Surrogate-model predictions for materials that may not exist:

PdSe2 (palladium diselenide) in No. 61 / ML-r2SCAN and r2SCAN+rVV10 / high-frequency dielectric constant 13.6
RbInSb2Bi2 in No. 20, temperature: 300 / ML-r2SCAN+rVV10 / κL (avg., isotopically pure, 300 K, r2SCAN-BTE) 0.72 W m-1 K-1
amorphous Hf65La22In13 oxide / ML-r2SCAN (remark: a learned potential made the glass) / DC dielectric constant 20.1
non-crystalline Fe-Cr-B (24 at.% Cr and 13 at.% B, balance Fe) / ML-r2SCAN (remark: a learned potential made the glass) / formation energy per atom 0.19 eV atom⁻¹